Predictions of a model fitted to DFT for possibly hypothetical materials (not calculations):

ML-HSE06 run on La₂Pt₃Ga₆ (P6₃/m) finished: predicted band gap = 0.00 eV
ML-HSE06 run on LuCu₂ScO₂Se₂ (P4mm) finished: predicted band gap = 2.18 eV
ML-HSE06 run on BaScAuS₂F₅ (C2/c) finished: predicted band gap = 1.54 eV
ML-HSE06 run on Dy₃Sc₂Al₃O₁₂ (P1) (remark: 4f levels left out) finished: predicted band gap = 6.69 eV
ML-HSE06 run on C₁₂H₁₄S₄Cd (Cc) finished: predicted band gap = 4.15 eV
ML-HSE06 run on K2CeS3 (C2/m) finished: predicted band gap = 2.44 eV
ML-HSE06 run on Cs₂SnAs₂O₇ (P2₁/c) finished: predicted band gap = 4.82 eV
ML-HSE06 run on Rb₃Na₂Ag₄F₁₂ (R3̄) finished: predicted band gap = 0.00 eV